These calculated values have been blurred a little, so none is exact

HfZrO4 (Pc), silicon replacing a hafnium atom, an ordered alloy by approximate HSE06 -> position of the +1/0 level above the VBM 1.29 eV
bulk hexagonal BN, aluminum at a boron site paired with boron substituting for nitrogen by approximate HSE06 -> ε(+1/0) above the valence band maximum 1.93 eV
wurtzite AlN, complex of a vacancy left by a missing N atom and Ca substituting for Al at nearest-neighbour separation by approximate HSE06 -> ε(+2/+1) referenced to the valence band edge 1.63 eV
monoclinic ZrO2, first-neighbour pair formed by Al at a site normally held by Zr and a vacant O site by approximate HSE06 (remark: at or just beyond a band edge in HSE06) -> transition level above valence band (-1/-2) 5.56 eV
HfO2 (Pca21), complex of a La atom occupying a Hf site and substitutional Sc on the Hf sublattice by approximate HSE06 (remark: the host may rearrange around La_Hf–Sc_Hf(+2); the host may rearrange around La_Hf–Sc_Hf(+1)) -> +2/+1 level, VBM-referenced 0.45 eV
wurtzite GaN, Si on Ga's site next to a vacancy of N by approximate HSE06 -> +1/0 charge-state transition energy above the VBM 2.63 eV
Si-I, Li interstitial adjacent to Pt occupying one Si site by approximate HSE06 -> thermodynamic charge transition level (0/-1) from the valence band 0.63 eV
4H-SiC, extra N atom between lattice sites with the C_Si substitutional defect as its nearest neighbour by approximate HSE06 (remark: C_Si–N_i(0) can rearrange into a lower defect; C_Si–N_i(-1) can rearrange into a lower defect; C_Si–N_i can rearrange into a lower defect) -> transition level above valence band (0/-1) 2.06 eV
zinc-blende GaAs (F-43m), Si_As substitutional defect adjacent to Be occupying one Ga site by approximate HSE06 -> (0/-1) level measured from the valence band maximum 0.36 eV
β-Si3N4, nearest-neighbor pair of an O interstitial and C on the Si site by approximate HSE06 (remark: C_Si–O_i(0) can rearrange into a lower defect; C_Si–O_i can rearrange into a lower defect) -> 0/-2 charge-state transition energy above the VBM 2.27 eV
α-quartz SiO2, Hf_Si-Mg_Si pair by approximate HSE06 (remark: the host may rearrange around Hf_Si–Mg_Si(0)) -> position of the 0/-1 level above the VBM 3.38 eV
monoclinic Ga2O3, one Ca atom in place of a host Ga atom immediately neighbouring N occupying one O site by approximate HSE06 (remark: Ca_Ga–N_O(+1) has rearranged away from the named sites; the host may rearrange around Ca_Ga–N_O(+1)) -> transition level above valence band (+1/-1) 2.35 eV
rhombohedral LaAlO3, Hf-on-Al substitution paired with Hf on the Al sublattice at nearest-neighbour distance by approximate HSE06 (remark: the host may rearrange around Hf_Al–Hf_Al(0); the host may rearrange around Hf_Al–Hf_Al(-1); at or just beyond a band edge in HSE06) -> transition level above valence band (0/-1) 5.58 eV
2H-WS2 (P63/mmc), O on S's site next to interstitial H by approximate HSE06 (remark: at or just beyond a band edge in HSE06) -> energy of the 0/-1 transition above the valence band top 1.23 eV
α-Al2O3, Zr occupying one Al site and substitutional Ti on the Al site side by side by approximate HSE06 -> +2/+1 level, VBM-referenced 3.59 eV
zinc-blende SiGe (F-43m), P_Ge substitutional defect and one As atom in place of a host Si atom on neighbouring sites, an ordered alloy by approximate HSE06 (remark: As_Si–P_Ge(+2) can rearrange into a lower defect; As_Si–P_Ge can rearrange into a lower defect) -> (+2/+1) level measured from the valence band maximum 0.31 eV
C (Fd-3m), 1NN complex of Be on the C sublattice with O occupying one C site by approximate HSE06 -> ε(+1/0) above the valence band maximum 0.56 eV
zinc-blende GaP, nearest-neighbour pair of one Zn atom in place of a host Ga atom and the V_Ga defect by approximate HSE06 (remark: the host may rearrange around Zn_Ga–v_Ga(-2); Zn_Ga–v_Ga can rearrange into a lower defect) -> -2/-3 level relative to the VBM 0.76 eV
zinc-blende InP, P_In substitutional defect as a nearest neighbour of P at a site normally held by In by approximate HSE06 -> 0/-2 ionization level above the VBM 1.67 eV
In0.5Ga0.5As, with In and Ga in alternate (001) planes (the real alloy is mostly random), vacancy on the Ga sublattice immediately neighbouring a vacant As site by approximate HSE06 -> transition level above valence band (0/-2) 0.55 eV
zircon-type ZrSiO4, V_O-H_i complex by approximate HSE06 -> ε(-1/-2) referenced to the valence band edge 5.41 eV